Cs5Si3SnGe [C2/m] was studied in ML-r2SCAN, where its mean electron effective mass equals 0.9 electron masses. Ga as a dilute alloying solute in Bi (elemental bismuth) [R-3m] was studied in ML-r2SCAN+rVV10, where its heat of solution from its element equals 0.6 eV. Within ML-r2SCAN, the a-SiO2/a-HfO2 interface with ThO_x interlayer (remark: a learned potential made the glass; this method failed a lab check; the HfO2 is largely crystalline) is found to have a threshold shift of -0.41 V. Within ML-r2SCAN, the PtIn2/AlGaSb2(001) metal-semiconductor junction is found to have an interface energy of 0.6 J/m².